Values estimated by a neural network for real and hypothetical materials (not first-principles results):

ML-r²SCAN run on Fe2Hf9Ga (P-6) finished: spin polarisation of current = 6 %